# ML estimates for known or invented materials

* ScIr5Al4 in P4/mmm: ML-GGA-PBEsol ΔHf -1.0 eV per atom